a-Al<sub>19.4</sub>Y<sub>15.6</sub>Hf<sub>7.2</sub>O<sub>39.9</sub>N<sub>17.9</sub> by ML-r2SCAN+rVV10 (remark: a learned potential made the glass) => Young's modulus 136 GPa